Estimates, from a fitted model

For each compound: ML-estimated electronic permittivity; ML-estimated melting point T_m [K]
Ba$_7$Al$_4$Se$_{13}$ 5.1 1422
CsGa(GeO$_3$)$_2$ 2.9 1451
CaEuCd4Sb2P2 14 1209
Al$_{0.18}$In$_{0.82}$N 6.1 1752
CoO$_3$Zr 4.5 2049
F$\bar{4}$3m Rb$_{0.5}$Cs$_{0.5}$I 2.8 849
KNbGeO5 3.6 1481
Ni$_2$S$_3$O$_8$ 3.2 927
P6$_3$mc Al$_{0.9}$In$_{0.1}$P 7.5 1962
Ba0.15Zn0.85F2 2.2 1126
Ga4Fe2Hg3S12 6.4 1144
IF$_3$ 2.9 355
Fm$\bar{3}$m Cs$_{0.8}$Rb$_{0.2}$I 2.9 861
La$_4$NbIn$_3$O$_{13}$ 4.5 2072
Li$_3$Y$_2$Fe$_4$O$_{10}$ 4.9 1634
ZrNF 5.2 2105
MgNi$_2$PdF$_8$ 2.3 1235
Ga$_2$Si$_3$As$_6$ 11 1135
Ti$_{0.9}$In$_{0.1}$O$_{1.9259}$ 5.8 1834
SnP$_2$Se$_6$ 9 805
Sb$_{1.5}$Fe$_{0.5}$F$_6$ 2.7 603
AlCuF$_5$ 2.0 1090
K$_5$Cu$_3$F$_{11}$ 2.3 969
Mo$_2$IrBr$_3$Cl$_{12}$ 4.7 469
CaTi$_4$Zn$_3$O$_{12}$ 5.4 1752
Sr$_3$CaNb$_2$O$_9$ 4.2 2270
Pb$_{1.83}$Zn$_{0.52}$Sb$_{1.48}$O$_{6.39}$ 5.0 1301
Li3CoS3 4.7 1103
Pm$\bar{3}$m V$_2$Pb$_3$CoO$_9$ 5.4 1296
ZnBi$_4$S$_7$ 12 1069
P$_2$O$_2$(SeO$_4$) 2.9 661
AlVO$_4$ 3.8 1476